These calculated values have been blurred a little, so none is exact

{"formula": "α-Al2O3", "case": "Ge_{Al}-La_{Al} complex", "xc": "approximate HSE06", "(+/-) thermodynamic transition level above the valence band edge [eV]": 6.13}
{"formula": "hafnon (HfSiO4)", "case": "La_{Hf}-P_{Si} complex", "xc": "approximate HSE06", "(0/2-) thermodynamic transition level above the valence band edge [eV]": 5.47}
{"formula": "3C-SiC", "sg": "F-43m", "case": "B on C's site next to B on Si's site", "xc": "approximate HSE06", "(0/-) thermodynamic transition level above the valence band edge [eV]": 1.89}
{"formula": "ordered Hf0.5Zr0.5O2", "sg": "No. 7", "case": "La_{Zr}-Sr_{Hf} complex, ordered mixed crystal", "xc": "approximate HSE06", "(0/-) thermodynamic transition level above the valence band edge [eV]": 0.74}
{"formula": "monoclinic HfO2", "sg": "P21/c", "case": "W on Hf's site next to Y on Hf's site", "xc": "approximate HSE06", "(-/2-) thermodynamic transition level above the valence band edge [eV]": 4.72}
{"formula": "gallium nitride GaN", "case": "As_{N}-Li_{i} complex", "xc": "approximate HSE06", "(2+/+) thermodynamic transition level above the valence band edge [eV]": 0.63}
{"formula": "hexagonal La2O3", "case": "N_{O}-Sr_{La} complex", "xc": "approximate HSE06", "remark": "the host may rearrange around N_O–Sr_La(+2)", "(3+/2+) thermodynamic transition level above the valence band edge [eV]": 1.82}
{"formula": "Si", "case": "V_{Si}-V_{Si} complex", "xc": "approximate HSE06", "(-/2-) thermodynamic transition level above the valence band edge [eV]": 1.61}
{"formula": "anatase TiO2", "case": "Mg_{Ti}-V_{O} complex", "xc": "approximate HSE06", "remark": "Mg_Ti–v_O(+2) is lower with its parts further apart; the host may rearrange around Mg_Ti–v_O(+2)", "(2+/0) thermodynamic transition level above the valence band edge [eV]": 1.22}
{"formula": "aluminum nitride AlN", "case": "S_{N}-Sc_{Al} complex", "xc": "approximate HSE06", "remark": "at or just beyond a band edge in HSE06", "(0/-) thermodynamic transition level above the valence band edge [eV]": 5.65}
{"formula": "beta-Si3N4", "case": "O_{N}-Si_{N} complex", "xc": "approximate HSE06", "remark": "some electrons of O_N–Si_N(-4) may be the host's own; O_N–Si_N(-4) may not be converged", "(2-/4-) thermodynamic transition level above the valence band edge [eV]": 5.51}
{"formula": "bixbyite In2O3", "case": "Ti_{In}-O_{i} complex", "xc": "approximate HSE06", "(2+/+) thermodynamic transition level above the valence band edge [eV]": 0.47}